Values estimated by a neural network for possibly hypothetical materials:

Calculations on Te on the Be site in Be3TeO2 (space group No. 9) with ML-DD-RSH-CAM (remark: further charges may be stable) yield a (−1/0) charge transition level below the CBM of 1.54 eV.
Calculations on Te-site N in Sc2TeSe2 (space group No. 71) with ML-r2SCAN+rVV10 with HSE06 band edges (remark: further charges may be stable) yield a (−1/0) charge transition level below the CBM of 1.34 eV.
Calculations on Be-site Li in beryllium telluride (BeTe) (space group No. 186) with ML-DD-RSH-CAM (remark: further charges may be stable) yield a (−1/0) charge transition level below the CBM of 2.94 eV.
Calculations on B-site Be in Ba7C(BO3)6 (space group No. 148) with ML-r2SCAN with HSE06 band edges (remark: further charges may be stable) yield a (−1/0) charge transition level below the CBM of 4.53 eV.